ML-r2SCAN meta-GGA gives Re3V on amorphous Al2O3 (remark: a learned potential made the glass) a work of separation W_sep without relaxation of 2.5 J m-2. ML-r2SCAN meta-GGA gives the crystalline CdRh/a-HfSiO4 interface, with 7 interfacial O atoms per nm² (remark: a learned potential made the glass) a work of separation W_sep without relaxation of 1.9 J m-2. ML-r2SCAN meta-GGA predicts that the Ti3Ga/a-HfO2 interface (remark: a learned potential made the glass) has a work of separation W_sep without relaxation of 3.4 J m-2. ML-r2SCAN meta-GGA predicts that the crystalline Ta3HfN4/a-ZrO2 interface, with 2 interfacial O atoms per nm² (remark: a learned potential made the glass) has a work of separation W_sep without relaxation of 3.4 J m-2. ML-r2SCAN meta-GGA gives the crystalline Ti3Ag/a-HfO2 interface (remark: a learned potential made the glass) a work of separation W_sep without relaxation of 3.8 J m-2. ML-r2SCAN meta-GGA gives the largely disordered Hf3Be/a-ZrO2 interface, with 2 interfacial O atoms per nm² (remark: a learned potential made the glass) a work of separation W_sep without relaxation of 4.5 J m-2. ML-r2SCAN meta-GGA gives the largely disordered PtV/a-HfSiO4 interface, with 2 interfacial O atoms per nm² (remark: a learned potential made the glass) a work of separation W_sep without relaxation of 1.9 J m-2. ML-r2SCAN meta-GGA gives the crystalline W3TiN4/a-ZrO2 interface, with 4.5 interfacial O atoms per nm² (remark: a learned potential made the glass) a work of separation W_sep without relaxation of 4.6 J m-2. ML-r2SCAN meta-GGA gives the crystalline WTaN2/a-HfSiO4 interface, with 2 interfacial O atoms per nm² (remark: a learned potential made the glass) a work of separation W_sep without relaxation of 1.0 J m-2. ML-r2SCAN meta-GGA predicts that the IrPt/a-ZrO2 interface, with 4.5 interfacial O atoms per nm² (remark: a learned potential made the glass) has a work of separation W_sep without relaxation of 2.2 J m-2. ML-r2SCAN meta-GGA predicts that the largely disordered Au3Ti/a-Al2O3 interface (remark: a learned potential made the glass) has a work of separation W_sep without relaxation of 1.9 J m-2. ML-r2SCAN meta-GGA predicts that crystalline Ni3Ir on amorphous HfSiO4 (remark: a learned potential made the glass) has a work of separation W_sep without relaxation of 0.9 J m-2.